Crystal  Space group  Method  Static dielectric constant
LiFe2InTe4  I-42m  ML-r2SCAN+rVV10 and PBEsol+U  11
ordered Zr0.75Ti0.25O2  I-42m, #121  ML-hybrid DFT (HSE06)  39
AmScO3  P-1, #2  ML-PBEsol+U  23
Ba4CaSn4S9  P-3m1  ML-DFT (r2SCAN)  57